Calculated results with some random noise added

At the approximate r2SCAN level, C(Ge) diffusing via V(Ge) with charge -2 in Ge (diamond-cubic) shows an activation energy for migration (in all three dimensions) of 1.96 eV.

According to approximate HSE06, a vacancy of Al next to interstitial H in w-AlN has a ε(0/-1) referenced to the valence band edge of 1.83 eV.

According to approximate HSE06, calcium substituting for zirconium next to scandium at a zirconium site in monoclinic ZrO2 has a defect-pair binding energy for Ca_Zr(-2) + Sc_Zr(-1) → Ca_Zr–Sc_Zr(-3) of -0.12 eV.

According to approximate HSE06, a complex of Sn at a site normally held by C and S substituting for C at nearest-neighbour separation in C in Fd-3m (remark: S_C–Sn_C(0) has rearranged away from the named sites; the host may rearrange around S_C–Sn_C(0); S_C–Sn_C(0) may not be converged) has a transition level above valence band (+1/0) of 2.72 eV.

According to approximate r2SCAN, interstitial Ga, q = +1 in MoS2 in P63/mmc (bulk 2H) (remark: r2SCAN's barrier changed by -0.12 eV from the smaller supercell to the larger, so it may not be converged in the cell's size) has a long-range migration barrier (within the (0 0 1) plane) of 1.63 eV.

According to approximate HSE06, one Ga atom in place of a host Zn atom next to a vacancy left by a missing O atom in crystalline InGaZnO4, with Ga and Zn ordered in rows has a thermodynamic +3/+1 level above the valence band of 2.47 eV.

At the approximate HSE06 level, gallium on the cadmium site paired with a V_Cd vacancy in zinc-blende CdTe shows a defect-pair binding energy for Ga_Cd(+1) + v_Cd(0) → Ga_Cd–v_Cd(+1) of 1.32 eV.

According to approximate HSE06, a hydrogen interstitial next to an extra, interstitial hydrogen atom in rock-salt MgO has a position of the +2/0 level above the VBM of 3.96 eV.

At the approximate HSE06 level, a single Al vacancy and substitutional Zn on the Al site on neighbouring sites in corundum (Al2O3) (remark: Zn_Al–v_Al(0) can rearrange into a lower defect; Zn_Al–v_Al can rearrange into a lower defect) shows a location of ε(0/-1) above the valence band edge of 2.3 eV.

According to approximate HSE06, F on O's site next to F on O's site in α-quartz SiO2 has a binding energy (positive if they attract) (F_O(-1) + F_O(-1) → F_O–F_O(-2)) of -0.48 eV.

According to approximate HSE06, magnesium at a silicon site paired with magnesium substituting for silicon in 4H-SiC (remark: Mg_Si–Mg_Si(-4) may not be converged; Mg_Si–Mg_Si can rearrange into a lower defect) has a reaction energy gain for Mg_Si(-2) + Mg_Si(-2) → Mg_Si–Mg_Si(-4) of -1.85 eV.

According to approximate HSE06, a complex of an Al_Si substitution and a V_O vacancy in zircon-type ZrSiO4 has a +1/0 level relative to the VBM of 4.13 eV.

At the approximate HSE06 level, a complex of As at a Ga site and Si at a Ga site in zinc-blende GaAs shows a binding energy (positive if they attract) (As_Ga(+1) + Si_Ga(+1) → As_Ga–Si_Ga(+2)) of -0.48 eV.

According to approximate HSE06, Ta replacing a Hf atom beside a Sc atom occupying a Hf site in Hf0.5Zr0.5O2 in hafnia's polar orthorhombic form, with Hf and Zr in alternate (001) planes has a binding energy for all-neutral constituents of 3.23 eV.

According to approximate HSE06, substitutional N on the O sublattice in bixbyite Sc2O3 has a (+4/+2) level measured from the valence band maximum of 0.84 eV.

At the approximate HSE06 level, the first-neighbour pair formed by P at a site normally held by Si and the Ge monovacancy in zinc-blende SiGe in F-43m (an ordered alloy) (remark: P_Si–v_Ge(-2) can rearrange into a lower defect; P_Si(+1) can rearrange into a lower defect; v_Ge(-3) can rearrange into a lower defect) shows an energy released by the reaction P_Si(+1) + v_Ge(-3) → P_Si–v_Ge(-2) of 1.51 eV.